Neural-network predictions (not calculations).

ordered Mg0.5Zn0.5PSe3 (P21), (001) surface by ML-BEEF-vdW, on RPBE's structures => ΔE_OH* (BEEF-vdW) 1.23 eV
Ag2MgSiTe3Se (Cm), (100) surface by an ML model of the study of adsorption in HSE06+D4 (starting from r2SCAN+rVV10's structures) => HSE06+D4 adsorption energy of oxygen 0.56 eV
YScCTe (P63mc), (11-20) surface by ML-RPBE => DFT (RPBE) adsorption energy for Cl* -2.18 eV
intermetallic Pt3RhGa4 (P21/m), (012) surface by ML-DFT-r2SCAN => HCOO adsorption energy using the regularized-restored SCAN (r²SCAN) functional -1.63 eV
Mn3SiC (P-1), (100) surface by ML-RPBE => DFT (RPBE) adsorption energy for H* -0.30 eV
Zr2P3Te (P4mm), (001) surface by ML-RPBE => DFT (RPBE) adsorption energy for N* 0.65 eV
tantalum titanium nitride (TaTi5N5) (C2/m), (010) surface by ML-DFT-r2SCAN => F adsorption energy (r2SCAN) -2.21 eV
strontium aluminum germanide (SrAl3Ge) (P4/mmm), (101) surface by ML-RPBE => DFT (RPBE) adsorption energy for N* -0.76 eV